LaTi$_8$Al$_2$Ir (C2/m, no. 12); ML-r2SCAN; daylight through a 10 nm film: 20.2 %